Neural-network predictions (not first-principles results).

ML-r2SCAN+rVV10 predicts that Si0.5P0.5O2.25 glass (remark: a learned potential made the glass) has an avg. bond length of 1.593 Å.